Estimated by a model fitted to DFT

According to estimated r2SCAN, La on Ga moving with a neighbouring V_Ga in the -3 charge state in Ga2O3 (β-phase) has a migration enthalpy of 2.28 eV.
At the ML-HSE06 level, As substituting for Al paired with one Cu atom in an interstitial position at nearest-neighbour distance in sapphire (Al2O3) shows a binding energy (positive if they attract) (As_Al(+2) + Cu_i(+2) → As_Al–Cu_i(+4)) of -1.47 eV.
At the surrogate HSE06 level, interstitial F in the first coordination shell of one Co atom in an interstitial position in zinc-blende SiGe (F-43m) (an ordered alloy) (remark: shallow levels aren't counted) shows a +2/0 transition level relative to the CBM (downward) of 1.05 eV.
According to ML-predicted HSE06, a complex of one Na atom in an interstitial position and Te at a site normally held by Ge at nearest-neighbour separation in diamond-cubic Ge (Fd-3m) has a binding energy when E_F lies at the valence band's top of -0.54 eV.
According to ML-HSE06, the nearest-neighbour configuration of interstitial F and a single Cu interstitial in monoclinic HfO2 (remark: shallow levels aren't counted) has a +2/+1 thermodynamic level (from VBM) of 0.99 eV.
At the ML-predicted HSE06 level, the Al_La-Sc_La complex in hexagonal La2O3 (P-3m1) shows a binding energy (positive if they attract) (Al_La(+1) + Sc_La(0) → Al_La–Sc_La(+1)) of 0.15 eV.
At the ML-predicted HSE06 level, the nearest-neighbour configuration of the Si interstitial and one Pt atom in place of a host Si atom in silicon (remark: shallow levels aren't counted) shows a transition level above valence band (0/-1) of 0.93 eV.
According to ML-estimated HSE06, the nearest-neighbour configuration of a single Sc atom replacing Sn and the Mg-on-Sn substitution in rutile SnO2 (remark: shallow levels aren't counted) has a transition level above valence band (+1/0) of 0.39 eV.
According to ML-estimated HSE06, the Al-on-Si substitution adjacent to a single O atom replacing Si in 3C-SiC has a pair binding energy (Al_Si(-1) + O_Si(+1) → Al_Si–O_Si(0)) of 0.79 eV.
According to estimated HSE06, the nearest-neighbour pair of substitutional Ca on the Si site and a single Mg atom replacing Si in α-quartz SiO2 has a defect-pair binding energy for Ca_Si(0) + Mg_Si(0) → Ca_Si–Mg_Si(0) of 3.9 eV.
At the ML-estimated HSE06 level, one O atom in an interstitial position adjacent to Y on the B sublattice in c-BN shows a binding energy in the neutral charge state of 0.93 eV.
At the ML-predicted HSE06 level, one La atom in place of a host Mg atom and a single F atom replacing O side by side in MgO (Fm-3m) shows a binding energy when E_F lies at mid-gap of -0.48 eV.
At the ML-predicted r2SCAN level, Mo interstitial carrying total charge 0 in fluorite CaF2 shows a long-range migration barrier of 1.26 eV.
At the ML-HSE06 level, a complex of S at an O site and interstitial Co in wurtzite ZnO shows a binding energy (positive if they attract) (S_O(0) + Co_i(+1) → S_O–Co_i(+1)) of 0.01 eV.
At the ML-estimated HSE06 level, the C_O-Sn_Ti pair in rutile TiO2 shows an energy lowering upon pairing, C_O(+4) + Sn_Ti(0) → C_O–Sn_Ti(+4) of 0.18 eV.
At the ML-estimated HSE06 level, a nearest-neighbor pair of Y in place of one In atom and As in place of one Ga atom in crystalline InGaZnO4, with Ga and Zn ordered in rows (remark: shallow levels aren't counted) shows a ε(+2/0) above the valence band maximum of 2.7 eV.
According to surrogate HSE06, a complex of Al at a site normally held by C and an extra F atom between lattice sites at nearest-neighbour separation in diamond (C) has a binding energy for Al_C(+1) + F_i(-1) → Al_C–F_i(0) of 2.94 eV.
According to ML-estimated HSE06, the first-neighbour pair formed by the O_N substitutional defect and O occupying one N site in wurtzite AlN has a binding energy for E_F pinned at the conduction band's bottom of 0.33 eV.
At the ML-estimated r2SCAN level, vacancy-assisted Br on Ti sites (with V_Ti) in TiC (rock-salt) shows a migration enthalpy of 4.82 eV.
At the ML-estimated HSE06 level, the -5 state of Zr-site Al with an adjacent Zr vacancy in monoclinic ZrO2 shows a migration enthalpy of 2.26 eV.
According to estimated HSE06, a nearest-neighbor pair of interstitial copper and substitutional beryllium on the germanium sublattice in α-quartz GeO2 has a complex binding energy, Be_Ge(-2) + Cu_i(+1) → Be_Ge–Cu_i(-1) of 2.61 eV.
At the surrogate r2SCAN level, vacancy-mediated As_Rh (V_Rh partner) in fcc Rh shows a kinetic barrier to long-range diffusion of 1.37 eV.
According to ML-HSE06, manganese migration by the interstitial mechanism in SnO (P4/nmm) (tetragonal, charge +2) has a migration barrier of 0.65 eV.
According to ML-predicted r2SCAN, Ge_int in charge state 0 in BeO (wurtzite) has a migration energy of 0.95 eV.
According to ML-predicted HSE06, a Be interstitial paired with interstitial H in zinc-blende ZnSe (F-43m) has a fixed-charge binding energy for Be_i(+2) + H_i(+1) → Be_i–H_i(+3) of -0.65 eV.
According to estimated HSE06, Zn at an Y site next to an extra, interstitial Cl atom in bixbyite Y2O3 has an association energy for Zn_Y(-1) + Cl_i(+1) → Zn_Y–Cl_i(0) of 1.18 eV.
According to surrogate HSE06, Sn on In's site next to Te on P's site in zinc-blende InP (F-43m) has an energy gain upon Sn_In(+1) + Te_P(+1) → Sn_In–Te_P(+2) of -0.48 eV.
At the ML-estimated HSE06 level, interstitial Li beside Be replacing a Ga atom in zinc-blende GaP (F-43m) shows an energy released by the reaction Be_Ga(-1) + Li_i(+1) → Be_Ga–Li_i(0) of 0.5 eV.
At the estimated r2SCAN level, Ni hopping via vacancies in ZnS (F-43m) (zinc-blende, on Zn's site, paired with a vacancy of Zn, charge 0) shows a migration barrier of 1.55 eV.
According to ML-r2SCAN, Si-site Be with an adjacent Si vacancy in TiSi2 (Fddd) (C54) has a migration barrier of 0.87 eV.
At the ML-predicted HSE06 level, Ge occupying one Si site in the first coordination shell of the Te_N substitutional defect in β-Si3N4 (remark: shallow levels aren't counted) shows a ε(-1/-2) above the valence band maximum of 5.59 eV.
At the surrogate HSE06 level, I on Te's site next to Si on Te's site in zinc-blende CdTe shows a binding energy (positive if they attract) (I_Te(+1) + Si_Te(-2) → I_Te–Si_Te(-1)) of 0.63 eV.